Output of a DFT surrogate for materials that may not exist (not simulated directly):

crystal & symmetry & system & functional & remark & result \\
\hline
monolayer MoSi2N4 on Sb(01-12) & - & - & ML-r2SCAN+rVV10 & - & unrelaxed work of separation 0.31 J/m² \\
CdI$_6$ & P-1, triclinic & - & ML-r2SCAN+rVV10 & - & mean electron effective mass 0.79 m_e \\
KVCl$_3$ & Amm2, orthorhombic & - & ML-r2SCAN+U & without LO-TO splitting & highest zone-center phonon frequency 308 cm-1 \\
Al0.125Ga0.875As/Si on Si0.9375Sn0.0625(001) & - & - & ML-HSE06 + spin-orbit coupling & this method failed a lab check & hole barrier from the first layer into the second 0.29 eV \\
In$_2$GeTe$_2$ & P-3m1, trigonal & neutral Te monovacancy (VTe), Te-rich & ML-r2SCAN+rVV10 & - & formation energy 2.04 eV \\
amorphous Sb68Ti17Mg15 oxynitride with 6% N & - & - & ML-r²SCAN & a learned potential made the glass & formation energy -2.00 eV/atom \\
Te$_2$Se$_2$O$_3$(210) slab & C2, monoclinic & from the bulk band edges & ML-r²SCAN & - & ionization energy 5.77 eV \\
MgSb on Al$_2$O$_3$ & - & - & ML-r²SCAN & a learned potential made the glass & unrelaxed work of separation 1.50 J/m² \\
K$_2$RbMnO$_4$(111) slab & Fddd, orthorhombic & from the bulk band edges & ML-HSE06 & - & ionization energy 4.34 eV \\
LaRhAsF & P4/nmm, tetragonal & - & ML-r²SCAN & - & formation energy -2.29 eV/atom \\
Gd$_{15}$Bi$_{16}$ScO$_{48}$ & R3, rhombohedral & - & ML-r2SCANh & - & electronic permittivity 4.70 \\
Nb/BAs (110) Schottky junction & - & - & ML-r²SCAN & - & interface energy 0.35 J/m² \\
Ti$_{0.9}$Zr$_{0.1}$O$_{1.71}$N$_{0.19}$ on a SiGe substrate & - & - & ML-r2SCAN with hybrid band edges & a learned potential made the glass; this method failed a lab check & electron barrier 0.36 eV \\
Ni$_2$In$_3$/BeTe (110) Schottky junction & - & - & ML-r2SCAN with HSE06 band edges & this method failed a lab check & electron barrier 1.78 eV \\
bilayer Ta$_2$NiSe$_6$ & - & - & ML-r2SCAN+rVV10 & this method failed a lab check & work of separation 0.336 J/m² \\
amorphous germanium tantalum scandium oxynitride (Ta/(Ge+Ta+Sc) = 0.11, Sc/(Ge+Ta+Sc) = 0.07, N/(N+O) = 0.12) & - & - & ML-r²SCAN & a learned potential made the glass & formation energy -2.08 eV/atom \\